| compound | functional | remark | work of separation W_sep [J m-2] |
|---|---|---|---|
| Im-3m V(110)/P-3m1 CaZn2As2(0001) junction | ML-r2SCAN+rVV10 | this method failed a lab check | 2.55 |
| Pm-3m CsPbF3(110) on R-3m LiRhO2(10-14) | ML-r2SCAN+rVV10 | this method failed a lab check | 0.74 |
| P-4m2 CdZnTe2(112) [zincblende (110)] on Fm-3m NaF(100) | ML-r2SCAN+rVV10 | this method failed a lab check | 0.19 |
| C2/c Cs2PaF7(001)/Fm-3m CaSe(100) junction | ML-r2SCAN+rVV10 | this method failed a lab check | 0.57 |